Output of a DFT surrogate.

AgF6S16Sb (C2/c, #15) | ML-r2SCAN+rVV10 | effective hole mass: 3.9 m₀
FrGa3Rb2Sb2 (R-3m, #166) | ML-r2SCAN+rVV10 | effective hole mass: 0.40 m₀
Ag4I12Li2Mg3 (P-1, #2) | ML-r2SCAN+U | effective hole mass: 1.94 m₀
B2CaO4 (Cmcm, #63) | ML-r2SCAN+U | effective hole mass: 2.55 m₀
BiClI2 (C2/m, #12) | ML-r2SCAN+rVV10 | effective hole mass: 1.52 m₀
Al2Mg6S3Si2Te10 (Cccm, #66) | ML-r2SCAN+rVV10 | effective hole mass: 1.08 m₀
AlF8Ga7O7Te (P2_1/m, #11) | ML-r2SCAN+rVV10 | effective hole mass: 3.07 m₀
CaCdMgSb2 (C2/m, #12) | ML-r2SCAN+rVV10 | effective hole mass: 0.33 m₀
FrHBrF7 (P-1) | ML-r2SCAN | effective hole mass: 19.8 m₀
O6RhRuTa (P4_2nm, #102) | ML-r2SCAN | effective hole mass: 3.6 m₀
GeSe2Tl2 (R-3m, #166) | ML-HSE06 with spin-orbit coupling where it matters, averaged at 300 K, over all directions | average hole effective mass (HSE06): 0.191 m₀
O7Ta2Zr (R-3m, #166) | ML-r2SCAN | effective hole mass: 2.80 m₀
Al4FeNaO8 (P2_1/c, #14) | ML-r2SCAN+U | effective hole mass: 9.5 m₀
Cd3Fe5Ge5NiO20 (P-3m1, #164) | ML-r2SCAN+U | effective hole mass: 19.1 m₀
FrAgF4 (Immm) | ML-r2SCAN | effective hole mass: 3.20 m₀
Br4KSnTl (I4mm, #107) | ML-r2SCAN+rVV10 | effective hole mass: 0.179 m₀
GeH4CN4 (P2_1/c, #14) | ML-r2SCAN+rVV10 | effective hole mass: 5.9 m₀
C4H10N4O2 (C2/m) | ML-r2SCAN+rVV10 | effective hole mass: 4.8 m₀
Ag2BeO4Si (I-4, #82) | ML-HSE06 with spin-orbit coupling where it matters, averaged at 300 K, over all directions | average hole effective mass (HSE06): 3.5 m₀
C22H34PtN6O12 (P-1) | ML-r2SCAN+rVV10 | effective hole mass: 13.6 m₀
AlMg3P3 (Pnma, #62) | ML-r2SCAN+rVV10 | effective hole mass: 0.74 m₀
Bi2S2Te (Pnma, #62) | ML-r2SCAN+rVV10 | effective hole mass: 0.73 m₀
BaC2Ni (P4_1, #76) | ML-r2SCAN | effective hole mass: 1.49 m₀
B18KN21 (Pm, #6) | ML-r2SCAN+rVV10 | effective hole mass: 1.62 m₀
red P2Zn | ML-r2SCAN, without spin-orbit coupling, averaged at 300 K | average hole effective mass: 0.75 m₀
CoAu2(NH3)2(CN)4 (C2/c, #15) | ML-r2SCAN+rVV10 | effective hole mass: 2.42 m₀
Br2Ca2H2I4Li2Sr (P-1, #2) | ML-r2SCAN | effective hole mass: 3.11 m₀
Mn6H16S6O6 (P21/c) | ML-r2SCAN+rVV10 | effective hole mass: 4.3 m₀
BaF6Hf (C2/m, #12) | ML-r2SCAN | effective hole mass: 5.1 m₀
K4CuAgBi2 (C2/m) | ML-r2SCAN+rVV10 | effective hole mass: 2.08 m₀
O2SY2 (P6_3/mmc, #194) | ML-r2SCAN | effective hole mass: 1.16 m₀
Ba2K2S6U (C2/m, #12) | ML-r2SCAN+rVV10 | effective hole mass: 2.66 m₀